ML-r2SCAN+rVV10 gives AcSeI [P4/nmm] a hole effective mass of 0.97 m_0.

ML-r2SCAN+rVV10 gives C3H6LiO7F [P-1] a hole effective mass of 13.2 m_0.

ML-r2SCAN gives LaY2GaO6 [Cm, no. 8] a hole effective mass of 2.45 m_0.

ML-r2SCAN predicts that Ca2ZrO4 [Pbam, no. 55] has a hole effective mass of 2.54 m_0.

ML-r2SCAN+rVV10 gives Mg3Pa2Se8 [C2/m, no. 12] a hole effective mass of 1.22 m_0.

ML-r2SCAN gives Ag2HfBr6 [R-3, no. 148] a hole effective mass of 2.21 m_0.

ML-r2SCAN+U gives ordered Al0.75Ga0.25V3O6 [Pmmm, no. 47] a hole effective mass of 9.9 m_0.

ML-r2SCAN+rVV10 gives BeHfSe3 [P-1] a hole effective mass of 0.55 m_0.

ML-r2SCAN+rVV10 gives NH4CuBr3 [Pnma, no. 62] a hole effective mass of 1.74 m_0.

ML-r2SCAN gives CuAuAl2Se4 [I-42m, no. 121] a hole effective mass of 0.88 m_0.

ML-r2SCAN+rVV10 gives Ho2(CO3)(OH)4 [P21/c, no. 14] a hole effective mass of 7.1 m_0.

ML-r2SCAN+U+rVV10 predicts that MgBiBr4 [C2/c, no. 15] has a hole effective mass of 2.74 m_0.

ML-r2SCAN+U predicts that MnY(BF4)F2 [C2] has a hole effective mass of 12.3 m_0.

ML-r2SCAN predicts that TlBiSi2O6 [C2/c] has a hole effective mass of 2.61 m_0.

ML-r2SCAN+U predicts that La3Fe3Mo2O18 [P2/c] has a hole effective mass of 7.8 m_0.

ML-r2SCAN+rVV10 predicts that KHg2TbSe4 [I222, no. 23] has a hole effective mass of 0.87 m_0.